ML-r²SCAN+rVV10 with HSE06 band edges gives the cubic CaO(100)/tetragonal ZnSnP2(110) heterojunction an Ev(CaO) - Ev(ZnSnP2) of -1.62 eV.
ML-r2SCAN meta-GGA gives Pt3Ni4V (space group P4/nmm) a predicted band-gap energy of 0.00 eV.
ML-r2SCAN meta-GGA predicts that the a-SiO2/a-HfO2 heterostructure with a ternary oxide interlayer of 75 cation% Sb and 25 cation% Sm (remark: a learned potential made the glass; this method failed a lab check; the HfO2 is largely crystalline) has a threshold voltage shift of -0.276 V.
ML-HSE06 hybrid DFT predicts that Nd incorporated on the Ag sublattice in orthorhombic SnAg₂TeS₂ (space group Imm2) (remark: further charges may be stable; 4f levels left out) has an E(+/0) - E_VBM of 0.85 eV.
ML-r2SCAN meta-GGA gives Re2TiC (space group I4/mmm) a ΔEf of -0.36 eV/atom.
ML-HSE06 hybrid DFT gives Li2(NO2)(NO3) (space group Cm) a predicted band-gap energy of 4.24 eV.
ML-r2SCAN meta-GGA gives Sc3Pm3Si8Se6O19 (space group P1) a G-modulus of 43.5 GPa.
ML-HSE06 + spin-orbit coupling predicts that the interface of In0.125Al0.3125Ga0.5625Sb with InSb on Al0.125Ga0.875Sb(001) (remark: this method failed a lab check) has an Ec(InSb) - Ec(In0.125Al0.3125Ga0.5625Sb) of -0.40 eV.
ML-r²SCAN+rVV10 gives La2Zr2O7 (space group Fd-3m) a static dielectric constant κ of 29.9.
ML-HSE06 hybrid DFT gives C16H14N4OS (space group P-1) a predicted band-gap energy of 3.35 eV.
ML-HSEsol predicts that TaCuRb2S4 (space group Fddd) has a static dielectric constant κ of 6.46.
ML-r²SCAN+rVV10 with HSE06 band edges gives hexagonal Ru(10-10)/rhombohedral Ga2O3(0001) (remark: this method failed a lab check) an Ec − EF at the interface of 1.30 eV.
ML-r²SCAN+rVV10 gives a-Mo51N26Ga20H3 (mass density 2.509 g cm⁻³) (remark: a learned potential made the glass) a formation energy E_f of -0.03 eV/atom.
ML-r²SCAN+rVV10 predicts that cubic HfPdSn(110) covered by rhombohedral Sb(0001) (remark: this method failed a lab check) has a work of interfacial separation of 1.48 J m-2.
ML-r2SCAN meta-GGA gives a-Si0.89La0.11O1.46N0.32 (remark: a learned potential made the glass) a predicted bandgap with tail states of 3.58 eV.
ML-r²SCAN+rVV10 gives Bi2CdSe4 (space group R-3m) (remark: without LO-TO splitting) a highest optical phonon frequency at Γ of 182 cm⁻¹.
ML-r2SCAN meta-GGA gives a-W76Fe16N8 (remark: a learned potential made the glass; the modulus is about 15% above a fully relaxed glass's) a Young's modulus of 216 GPa.
ML-r²SCANh gives Na2HfC3N6 (space group R-3c) a static dielectric constant κ of 11.5.
ML-r2SCAN meta-GGA gives the neutral point defect V_{Zn} in Zn2Au8Cr (space group C2/m) (Zn-rich chemical potentials) a formation energy of 0.82 eV.
an ML model of the study of adsorption in HSE06 (starting from r²SCAN's structures) predicts that Pd4La5(010) surface (space group C2/m) has a HSE06 ΔE_ads(H) of -0.84 eV.
an ML model of a learned potential predicts that amorphous Si63Y23Ta14 oxynitride with 30% N has a ρ_mass of 4.14 g/cm^3.
ML-r²SCAN+U+rVV10 predicts that CoAu2F8 (space group C2/m) has a predicted band-gap energy of 0.29 eV.
ML-r2SCAN meta-GGA gives Sn2MnS4 (space group Imma) a ΔEf of -0.57 eV/atom.
ML-HSE06 on a learned potential's paths predicts that Be vacancy (V_{Be}) diffusion in BeGe2P2 (space group P2) (ion charge: 3, path: the easiest) has an E_mig of 1.99 eV.
ML-r²SCAN+rVV10 gives amorphous Sn66Ga27Mo7 oxide (remark: a learned potential made the glass) a mass density ρm of 6.25 g/cm^3.
ML-r²SCAN+U gives a neutral Cr vacancy in Cr2V3O8 (space group C2/m) (Cr-rich) a formation energy of 3.62 eV.
ML-r2SCAN meta-GGA gives the neutral point defect V_{Cu} in Al4CuLa (space group Pmma) (Cu-rich chemical potentials) a formation energy of 1.11 eV.
ML-r2SCAN meta-GGA gives AgZrGe (space group I4/mmm) a predicted band-gap energy of 0.00 eV.
ML-r2SCAN meta-GGA predicts that RbNaMgBr4 (space group P21/c) has an electronic dielectric permittivity εel (r2SCAN meta-GGA) of 2.70.
ML-r²SCAN+rVV10 predicts that a-TiO2-GeO2-Al2O3 (molar ratio 76.3:20.6:3.1) (remark: a learned potential made the glass) has a Young's modulus of 108 GPa.
ML-DFT (PBEsol) predicts that Zr5C3O (space group P63/mcm) has a ΔEf of -1.27 eV/atom.
ML-r2SCAN meta-GGA gives ZnAgScTeO6 (space group P21) (temperature: 300) an average lattice thermal conductivity κL at 300 K without isotope scattering (Boltzmann transport equation, r2SCAN) of 2.21 W/(m K).